crystal; space group; functional; remark; result
hexagonal SrAg₅(0001)/tetragonal HfSiO₄(100), fit 4; -; ML-r2SCAN+rVV10 with HSE06 band edges; this method failed a lab check; φBn 2.15 eV
a-Co₀.₅₂B₀.₂₅Si₀.₂₃; -; ML-DFT (r2SCAN); a learned potential made the glass; density 6.96 g/cm3
cubic HfMo₂(110)/tetragonal TlInTe₂(100); -; ML-r2SCAN+rVV10 with HSE06 band edges; this method failed a lab check; φBn 0.19 eV
As₉Ba₅Ga₂SbTi₂; P1̄, no. 2; ML-G0W0 with spin-orbit coupling; -; predicted band gap 1.34 eV
amorphous Sb34Ge5Se61; -; ML-r2SCAN with HSE06's shift; "a learned potential made the glass; this method failed a lab check"; predicted Tauc-plot optical bandgap 1.45 eV
interface of β-(Al₀.₃₇₅Ga₀.₆₂₅)₂O₃ with β-Al₁.₂₅In₀.₂₅Ga₀.₅O₃, coherently strained to (010)-oriented β-Al₀.₂₅Ga₁.₇₅O₃; -; an ML model of a dielectric-dependent hybrid + SOC; this method failed a lab check; conduction band lineup (β-Al₁.₂₅In₀.₂₅Ga₀.₅O₃ measured from β-Al₀.₇₅Ga₁.₂₅O₃) -0.05 eV
ML WSSe (S side down) on a Tl(101̄0) electrode; -; ML-r2SCAN+rVV10 with HSE06 band edges; this method failed a lab check; φBn 0.24 eV
Ca(001)/shcherbinaite-structured V₂O₅(001) interface; -; ML-r2SCAN+rVV10; this method failed a lab check; separation work 3.87 J m-2